Estimated by a model fitted to DFT

compound & functional & remark & interface separation energy [J/m2] \\
\hline
4H SiC(10-10) on Immm Li2PdO2(011) & ML-r2SCAN+rVV10 & - & 2 \\
Fm$\bar{3}$m GeTe (110)/I4/mcm KInTe$_2$ (110) interface & ML-r2SCAN+rVV10 & - & 0.7 \\
I4/mcm Nb$_5$Si$_3$ (101)/R$\bar{3}$c Cr$_2$O$_3$ (01$\bar{1}$2) interface & ML-r2SCAN+rVV10 & this method failed a lab check: work of separation & 2.9 \\
P$\bar{3}$m1 SiTe$_2$ (01$\bar{1}$1)/Cmcm TaB (111) interface & ML-r2SCAN+rVV10 & - & 2.3 \\
Pm$\bar{3}$m BaZrO$_3$ (100)/P6$_3$/mmc Sc$_2$O$_2$S (0001) interface & ML-r2SCAN+rVV10 & - & 1.4 \\
Cmce CoGe2(201) on F-43m GaN(110) & ML-r2SCAN+rVV10 & this method failed a lab check: work of separation & 1.7 \\
Fm$\bar{3}$m Pt (100)/P3$_2$21 SiO$_2$ (01$\bar{1}$1) interface & ML-r2SCAN+rVV10 & this method failed a lab check: work of separation & 1.4 \\
P6$_3$/mmc Sr (10$\bar{1}$0)/P6/mmm VB$_2$ (10$\bar{1}$2) interface & ML-r2SCAN+rVV10 & - & 2.3 \\
Fm$\bar{3}$m HfO$_2$ (110)/C2/c BiO$_2$ (100) interface & ML-r2SCAN+rVV10 & - & 1.4 \\
Pm-3m SrHg(110) on Fddd InOF(100) & ML-r2SCAN+rVV10 & this method failed a lab check: work of separation & 2.7 \\
P63/mmc Zr3Al3C5(0001) on Cmcm YGe(010) & ML-r2SCAN+rVV10 & - & 2.3 \\
Fm$\bar{3}$m Au (111)/Pm$\bar{3}$m AuZn (110) interface & ML-r2SCAN+rVV10 & - & 2.4 \\